This document contains no calculations or measurements, only machine-learned estimates of what each named method would give. Some random noise has been added.

Going by ML-r2SCAN, the interface segregation energy for substitutional B at the interface of Sn on Si(001) (remark: an idealized interface) should be -0.8 eV.
ML-r2SCAN puts the interfacial segregation energy for an interface between TaB2 and Si(111) containing a single Sc interstitial (remark: an idealized interface) at -2.1 eV.
ML-r2SCAN segregation energy per dopant atom for one W atom in an interstitial position in the interfacial region of Li/Ge(111) (remark: an idealized interface): about -2.3 eV.
Evaluating the best-site segregation energy for the CaGe/Si(110) interface with an extra Nb atom between lattice sites (remark: an idealized interface) with ML-r2SCAN gives about -1.5 eV.
Turning to the WB2 (relaxed from COD 1510852)/Si(111) interface with a single vanadium interstitial (remark: an idealized interface), the ML-r2SCAN minimum segregation energy (interface minus semiconductor interior, at the most favourable site) amounts to about -3.0 eV.
Going by ML-r2SCAN, the segregation energy (negative when the best interface site is more stable than a site inside the semiconductor) for substitutional Be where RhSn (relaxed from COD 1538742) meets Si(111) (remark: an idealized interface) should be about -1.58 eV.
For a system consisting of an interstitial Nb atom at an interface site in the Sb/Ge(001) stack (remark: an idealized interface), the ML-r2SCAN interface segregation energy (lowest-energy interface site minus semiconductor bulk site) is -2.2 eV.
For an interstitial Pt atom at the plane of contact between amorphous HfO2 and Ge(001) (remark: an idealized interface; a learned potential made the glass), we find the ML-r2SCAN dopant segregation energy to be about -1.1 eV.
ML-r2SCAN solute segregation energy (energy with the dopant at its preferred interface site less that with it in the semiconductor) for an interstitial Ta atom where Ir2Si (Co2Si type) meets Si(110) (remark: an idealized interface): -2.7 eV.
For the dopant segregation energy (positive if the dopant prefers the semiconductor interior to every interface site) of a single vanadium interstitial sitting between the TaB2 film and the SiGe(110) surface (remark: an idealized interface), ML-r2SCAN yields about -2.7 eV.
Method: ML-r2SCAN; property: segregation energy per atom (most stable interface position minus a position inside the semiconductor); structure: interstitial Ti at the interface of Pt2Ge on Ge(111) (remark: an idealized interface); value: about -3.31 eV.
As for one F atom in an interstitial position placed at the Pt7Cu-on-Si(110) interface (remark: an idealized interface), the segregation energy (minimum dopant energy over interface sites minus its energy within the semiconductor) with ML-r2SCAN comes out at -0.75 eV.
Within ML-r2SCAN, the segregation energy (negative when the best interface site is more stable than a site inside the semiconductor) for interstitial H located at the Si(001)/CaGe (CrB type) boundary (remark: an idealized interface) comes to -1.7 eV.
Q: What is the ML-r2SCAN dopant segregation energy for one Ag atom in an interstitial position at the interface of Si(110) with an overlayer of Ni3B (remark: an idealized interface)? A: about -2.9 eV.
At the ML-r2SCAN level, the segregation energy (minimum dopant energy over interface sites minus its energy within the semiconductor) for the Sc interstitial at the interface that Si(110) forms with Pt3In (remark: an idealized interface) is -2.5 eV.
The ML-r2SCAN number for the energy of segregation (dopant at the optimal interface site minus dopant in the semiconductor) of an interstitial F atom at the boundary between Si(110) and a film of Pt3In (relaxed from COD 9009698) (remark: an idealized interface) is about -1.35 eV.
